* H26C40XeBr4 [Pbcm]: ML-r2SCAN ε_∞ (r2SCAN) 4.26
* In0.125Al0.125Ga0.75As/Ge grown on GaAs(001): ML-HSE06+SOC (remark: this method failed a lab check) conduction band discontinuity ΔE_c (positive if higher in Ge) 0.03 eV
* Sr7AlSi6Pd14Ru7 [Imm2]: ML-r2SCAN plasma energy ħω_p 2.23 eV
* LiMgPtGa [P-3m1]: ML-r2SCAN bulk elastic modulus 81 GPa
* AlSb0.25As0.75/Al0.1875In0.8125P grown on InP(001): ML-HSE06+SOC (remark: this method failed a lab check) conduction band discontinuity ΔE_c (positive if higher in In0.8125Al0.1875P) -0.18 eV
* SrHf0.5Ti0.5O3/PbTiO3 on YScO3(001): an ML model of a dielectric-dependent hybrid+SOC (remark: this method failed a lab check) conduction band discontinuity ΔE_c (positive if higher in PbTiO3) -1.01 eV
* Y3BBi [Pm-3m], (110) surface: ML-RPBE ΔE_S (RPBE) -3.37 eV
* glassy Y0.41N0.15H0.44 (1.981 g/cm3): ML-r2SCAN+rVV10 (remark: a learned potential made the glass) modulus of elasticity 76 GPa
* GaCa3(011) [Pnma]: ML-r2SCAN surface energy γ 0.60 J/m^2
* In7GaP8 [F-43m], In migration by the interstitial mechanism, charge: 3, path: the easiest: ML-HSE06 on a learned potential's paths activation barrier for hopping 0.98 eV
* Ba0.5Ca0.5TiO3/KTa0.75Nb0.25O3 on LSAT(001): an ML model of a dielectric-dependent hybrid+SOC (remark: this method failed a lab check) valence band discontinuity ΔE_v (positive if higher in Ba0.5Ca0.5TiO3) 0.43 eV
* Ta5B20Se3S2 [C2/m], neutral Se vacancy, selenium chemical potential at its upper limit: ML-r2SCAN formation energy E_f 2.74 eV